These calculated values have been blurred a little, so none is exact

approximate HSE06 hybrid DFT predicts that Mn on Ga's site next to interstitial Be in wurtzite GaN (space group P63mc) has a (+3/+2) thermodynamic transition level above the valence band edge of 0.01 eV. approximate HSE06 hybrid DFT gives a B substitutional on Si neighboring H in an interstitial position in sinoite (Si2N2O) a binding energy Eb for (B_Si-H_i) (q = +1) from B_Si (q = 0) + H_i (q = +1) (energy cost of separating the pair) of 0.48 eV. approximate HSE06 hybrid DFT gives a Cl substitutional on Se neighboring H in an interstitial position in 2H-WSe2 (space group P63/mmc) a binding energy Eb for neutral pair from neutral constituents (energy cost of separating the pair) of 0.83 eV. approximate HSE06 hybrid DFT gives a Ge substitutional on Ga neighboring a Zn substitutional on Ga in β-Ga2O3 (space group C2/m) a (+2/+1) thermodynamic transition level below the conduction band edge of 3.7 eV. approximate HSE06 hybrid DFT predicts that interstitial F next to interstitial F in α-quartz SiO2 (space group P3221) (remark: the host may rearrange around F_i–F_i(0)) has a (0/-2) thermodynamic transition level above the valence band edge of 3.19 eV. approximate HSE06 hybrid DFT predicts that an Y substitutional on Zr neighboring an O vacancy in m-ZrO2 has a binding energy Eb for (Y_Zr-V_O) (q = 0) from Y_Zr (q = -1) + V_O (q = +1) (energy cost of separating the pair) of 0.35 eV. approximate HSE06 hybrid DFT predicts that P on the In site neighboring a Se substitutional on P in InP has a binding energy Eb for Fermi level at the valence band maximum (energy cost of separating the pair) of -1.23 eV. approximate r2SCAN meta-GGA gives vacancy-mediated Y diffusion on the Ga sublattice in GaAs (3- charge state) a migration barrier for 3D percolation of 2.29 eV. approximate r2SCAN meta-GGA predicts that Cl migration by the interstitial mechanism in HfSiO4 (space group I41/amd) (zircon-type, charge +1) (remark: The lowest form's or the saddle's largest moves, in the smaller cell and then in HSE06, add up to over 0.8 Å, so HSE06's value is less sure) has a barrier to migration in the [0 0 1] direction of 0.15 eV. approximate HSE06 hybrid DFT predicts that a Nb substitutional on Ti neighboring an O vacancy in anatase TiO2 (remark: at or just beyond a band edge in HSE06) has a (+3/+2) thermodynamic transition level above the valence band edge of 3.54 eV. approximate HSE06 hybrid DFT gives a Sr substitutional on Hf neighboring a Sr substitutional on Hf in HfO2 (space group Pca21) a binding energy Eb for (Sr_Hf-Sr_Hf) (q = -1) from Sr_Hf (q = -1) + Sr_Hf (q = 0) (energy cost of separating the pair) of 0.56 eV. approximate HSE06 hybrid DFT predicts that a C substitutional on S neighboring a Nb substitutional on W in 2H-WS2 has a binding energy Eb for (C_S-Nb_W) (q = -1) from C_S (q = 0) + Nb_W (q = -1) (energy cost of separating the pair) of -0.22 eV. approximate HSE06 hybrid DFT predicts that a vacancy of Si next to a vacancy of Si in diamond cubic Si (space group Fd-3m) has a (0/-1) thermodynamic transition level above the valence band edge of 0.84 eV. approximate HSE06 hybrid DFT predicts that the C self-interstitial neighboring H in an interstitial position in 4H-SiC (space group P63mc) has a (+1/0) thermodynamic transition level below the conduction band edge of 1.78 eV. approximate HSE06 hybrid DFT gives a N substitutional on Te neighboring a Te vacancy in ZnTe (remark: N_Te–v_Te can rearrange into a lower defect; v_Te can rearrange into a lower defect) a binding energy Eb for neutral pair from neutral constituents (energy cost of separating the pair) of 0.86 eV. approximate HSE06 hybrid DFT gives interstitial Pt diffusion in zircon-type ZrSiO4 (space group I41/amd) (2+ charge state) a barrier to migration in the [0 0 1] direction of 1.15 eV. approximate HSE06 hybrid DFT gives a Cl substitutional on O neighboring a Zn substitutional on Al in α-Al2O3 (space group R-3c) (remark: at or just beyond a band edge in HSE06) a (0/-2) thermodynamic transition level above the valence band edge of 8.21 eV. approximate HSE06 hybrid DFT gives N on O's site next to Si on Sc's site in cubic Sc2O3 (space group Ia-3) a binding energy Eb for (N_O-Si_Sc) (q = +5) from N_O (q = +4) + Si_Sc (q = +1) (energy cost of separating the pair) of 0.16 eV. approximate HSE06 hybrid DFT gives an Al substitutional on Mg neighboring a Ti substitutional on Mg in MgO a binding energy Eb for (Al_Mg-Ti_Mg) (q = 0) from Al_Mg (q = +1) + Ti_Mg (q = 0) + e⁻ (energy cost of separating the pair) of 0.47 eV. approximate HSE06 hybrid DFT gives a Nb substitutional on Mo neighboring an O substitutional on S in 2H-MoS2 a binding energy Eb for Fermi level in the middle of the gap (energy cost of separating the pair) of -0.01 eV. approximate HSE06 hybrid DFT predicts that W on In's site next to Zn on Ga's site in InGaZnO4 (space group P2/m) (an ordered alloy) has a (+1/0) thermodynamic transition level above the valence band edge of 2.5 eV. approximate r2SCAN meta-GGA gives interstitial Ar diffusion in β-Si3N4 (space group P63/m) (neutral charge state) a barrier to migration in the [0 0 1] direction of 0.22 eV. approximate HSE06 hybrid DFT gives an Ag substitutional on Cd neighboring a Cd vacancy in CdTe (remark: Ag_Cd–v_Cd can rearrange into a lower defect) a (-1/-2) thermodynamic transition level above the valence band edge of 1.2 eV. approximate r2SCAN meta-GGA predicts that In migration by the vacancy mechanism in Rh (space group Fm-3m) (fcc, on Rh's site, paired with a vacancy of Rh) has a migration barrier for 3D percolation of 2.12 eV. approximate HSE06 hybrid DFT gives an Y substitutional on Al neighboring H in an interstitial position in AlN a binding energy Eb for (Y_Al-H_i) (q = +1) from Y_Al (q = 0) + H_i (q = +1) (energy cost of separating the pair) of 0.71 eV. approximate HSE06 hybrid DFT predicts that a C substitutional on La in A-type La2O3 (remark: C_La(-5) may not be converged; C_La can rearrange into a lower defect; the host may rearrange around C_La(-5); the host may rearrange around C_La(-4)) has a (-4/-5) thermodynamic transition level above the valence band edge of 3.71 eV. approximate HSE06 hybrid DFT gives a La substitutional on Zr neighboring a Ta substitutional on Hf in HfZrO4 (space group Pc) (compositionally ordered alloy) (remark: some electrons of La_Zr–Ta_Hf(-4) may be the host's own; some electrons of Ta_Hf(-3) may be the host's own) a binding energy Eb for (La_Zr-Ta_Hf) (q = -4) from La_Zr (q = -1) + Ta_Hf (q = -3) (energy cost of separating the pair) of 0.1 eV. approximate r2SCAN meta-GGA gives interstitial Sn diffusion in rhombohedral LaAlO3 (space group R-3c) (neutral charge state) (remark: r2SCAN's barrier changed by -0.60 eV from the smaller supercell to the larger, so it may not be converged in the cell's size) a migration barrier for 3D percolation of 1.96 eV. approximate HSE06 hybrid DFT gives a Na substitutional on Sr neighboring a Nb substitutional on Ti in antiferrodistortive SrTiO3 (remark: sensitive to the host's soft mode; the perfect host can distort, which the reference lacks) a binding energy Eb for neutral pair from neutral constituents (energy cost of separating the pair) of 2.56 eV. approximate HSE06 hybrid DFT predicts that an O substitutional on P neighboring a P vacancy in GaP (remark: the host may rearrange around O_P–v_P(+2); the host may rearrange around O_P–v_P(0); O_P–v_P can rearrange into a lower defect) has a (+2/0) thermodynamic transition level above the valence band edge of 0.63 eV. approximate r2SCAN meta-GGA gives Hf migration by the interstitial mechanism in CaF2 (space group Fm-3m) (fluorite-type, charge +4) (remark: 3 of the search's elastic bands or relaxations gave no result, which could hide a lower path; In r2SCAN a form with the displaced host atom further from the guest, or the host further rearranged, lies up to 0.7 eV below the lowest compact form; The r2SCAN search in 324 sites also met a path whose top is at only about 2.3 eV) a migration barrier for 3D percolation of 2.8 eV. approximate HSE06 hybrid DFT predicts that As on Si's site next to a vacancy of Ge in zinc-blende SiGe (space group F-43m) (an ordered alloy) (remark: As_Si–v_Ge(-1) can rearrange into a lower defect; As_Si–v_Ge(-2) can rearrange into a lower defect) has a (-1/-2) thermodynamic transition level above the valence band edge of 0.55 eV.